Surrogate-model predictions

When bcc sodium(111) deposited on fcc palladium(111) is calculated with ML-r2SCAN+rVV10, the work of separation W_sep is 2.01 J m-2.